Machine-learning estimates, not calculations

1. P-6m2 LiPd(10-10) on R-3m MoB2(10-14): ML-predicted r²SCAN+rVV10 work of separation W$_{sep}$ 3.12 J/m^2
2. CoAl (110) [Pm$\bar{3}$m] on TbAs (100) [Fm$\bar{3}$m]: ML-predicted r²SCAN+rVV10 work of separation W$_{sep}$ 2.02 J/m^2
3. Fd-3m Pd13Te3(100) on Fm-3m Th(100): ML-predicted r²SCAN+rVV10 work of separation W$_{sep}$ 4.15 J/m^2
4. Sc (0001) deposited on tugarinovite-type MoO$_2$ ($\bar{1}$01): ML-predicted r²SCAN+rVV10 (remark: this method has passed no lab check, and failed one on pairs that react) work of separation W$_{sep}$ 3.96 J/m^2
5. Pd (001) deposited on cubic perovskite-type KMgF$_3$ (110): ML-predicted r²SCAN+rVV10 (remark: this method failed a lab check: a work of adhesion's change between two substrates) work of separation W$_{sep}$ 0.59 J/m^2
6. Mo$_3$Ga (110) [Pm$\bar{3}$n] on PrCd (110) [Pm$\bar{3}$m]: ML-predicted r²SCAN+rVV10 work of separation W$_{sep}$ 3.12 J/m^2
7. ZrTe$_5$ (021) [Cmcm] on YSi$_2$ (10$\bar{1}$1) [P6/mmm]: ML-predicted r²SCAN+rVV10 work of separation W$_{sep}$ 0.8 J/m^2
8. Pm-3m PrHg(100) on F-43m InP(110): ML-predicted r²SCAN+rVV10 (remark: this method failed a lab check: work of separation) work of separation W$_{sep}$ 2.09 J/m^2
9. MoC (10$\bar{1}$0) [P$\bar{6}$m2] on AlP (110) [F$\bar{4}$3m]: ML-predicted r²SCAN+rVV10 (remark: this method failed a lab check: work of separation) work of separation W$_{sep}$ 2.18 J/m^2
10. R3m Sb2TeSe2(0001) on I41/a ZrGeO4(112): ML-predicted r²SCAN+rVV10 work of separation W$_{sep}$ 0.4 J/m^2
11. Nb (110) [Im$\bar{3}$m] on SrPd$_2$ (110) [Fd$\bar{3}$m]: ML-predicted r²SCAN+rVV10 work of separation W$_{sep}$ 3.24 J/m^2
12. Ni$_3$Ge (111) [Pm$\bar{3}$m] on SrHBr (001) [P4/nmm]: ML-predicted r²SCAN+rVV10 (remark: this method failed a lab check: work of separation) work of separation W$_{sep}$ 0.45 J/m^2
13. LaBO$_3$ (100) [Pnma] on ZnO (10$\bar{1}$0) [P6$_3$mc]: ML-predicted r²SCAN+rVV10 work of separation W$_{sep}$ 1.08 J/m^2
14. ErMg (100) [Pm$\bar{3}$m] on FePt (001) [P4/mmm]: ML-predicted r²SCAN+rVV10 work of separation W$_{sep}$ 3.95 J/m^2
15. Mo (100) [Im$\bar{3}$m] on Nb$_5$Se$_4$ (110) [I4/m]: ML-predicted r²SCAN+rVV10 work of separation W$_{sep}$ 2.6 J/m^2
16. Mo$_3$Al$_2$C (100) [P4$_1$32] on HgCdTe$_2$ (001) [P$\bar{4}$m2] [zincblende (100)]: ML-predicted r²SCAN+rVV10 (remark: this method failed a lab check: work of separation) work of separation W$_{sep}$ 1.75 J/m^2
17. NbAs (103) [I4$_1$md] on Li$_2$Te (111) [Fm$\bar{3}$m]: ML-predicted r²SCAN+rVV10 (remark: this method failed a lab check: work of separation) work of separation W$_{sep}$ 0.57 J/m^2
18. R-3m Bi(01-12) on P213 RhSi(110): ML-predicted r²SCAN+rVV10 work of separation W$_{sep}$ 1.18 J/m^2
19. Fm-3m Pt(100) on Fm-3m Rh(111): ML-predicted r²SCAN+rVV10 work of separation W$_{sep}$ 4.51 J/m^2
20. SrGa$_4$ (103) [I4/mmm] on NbO (100) [Pm$\bar{3}$m]: ML-predicted r²SCAN+rVV10 work of separation W$_{sep}$ 2.45 J/m^2
21. Cr$_2$AlC (0001) [P6$_3$/mmc] on Ti$_2$N (111) [P4$_2$/mnm]: ML-predicted r²SCAN+rVV10 work of separation W$_{sep}$ 4.65 J/m^2
22. VB (010) [Cmcm] on CdSe (0001)B [P6$_3$mc]: ML-predicted r²SCAN+rVV10 (remark: this method failed a lab check: work of separation) work of separation W$_{sep}$ 2.39 J/m^2
23. GaPO$_4$ (10$\bar{1}$2) [P3$_1$21] on BAs (110) [F$\bar{4}$3m]: ML-predicted r²SCAN+rVV10 work of separation W$_{sep}$ 1.44 J/m^2
24. Os(0001) on Ni2Si(101) (Co2Si structure): ML-predicted r²SCAN+rVV10 (remark: this method has passed no lab check, and failed one on pairs that react) work of separation W$_{sep}$ 4.79 J/m^2
25. Ru$_7$B$_3$ (11$\bar{2}$0) [P6$_3$mc] on Mg$_2$Sn (110) [Fm$\bar{3}$m]: ML-predicted r²SCAN+rVV10 (remark: this method failed a lab check: work of separation) work of separation W$_{sep}$ 3.18 J/m^2
26. rhombohedral RbLaS2(10-14) with a hexagonal NiSb(10-10) overlayer: ML-predicted r²SCAN+rVV10 (remark: this method failed a lab check: work of separation) work of separation W$_{sep}$ 0.43 J/m^2
27. Cd (0001) deposited on rock salt-type HfN (001): ML-predicted r²SCAN+rVV10 (remark: this method has passed no lab check, and failed one on pairs that react) work of separation W$_{sep}$ 1.62 J/m^2
28. V$_2$AlC (0001) [P6$_3$/mmc] on ZrTe$_2$ (0001) [P$\bar{3}$m1]: ML-predicted r²SCAN+rVV10 work of separation W$_{sep}$ 1.84 J/m^2
29. NbAu$_2$ (11$\bar{2}$0) [P6/mmm] on InSe (0001) [P$\bar{6}$m2]: ML-predicted r²SCAN+rVV10 (remark: this method failed a lab check: work of separation) work of separation W$_{sep}$ 0.91 J/m^2
30. ZrN (100) [Fm$\bar{3}$m] on Ta (111) [Im$\bar{3}$m]: ML-predicted r²SCAN+rVV10 work of separation W$_{sep}$ 3.25 J/m^2
31. AlTi$_4$N$_3$ (0001) [P6$_3$/mmc] on 6H SiC (0001)B: ML-predicted r²SCAN+rVV10 (remark: this method failed a lab check: work of separation) work of separation W$_{sep}$ 6.18 J/m^2
32. ScAl$_3$ (110) [Pm$\bar{3}$m] on Ba$_3$As$_2$O$_8$ (0001) [R$\bar{3}$m]: ML-predicted r²SCAN+rVV10 (remark: this method failed a lab check: work of separation) work of separation W$_{sep}$ 0.65 J/m^2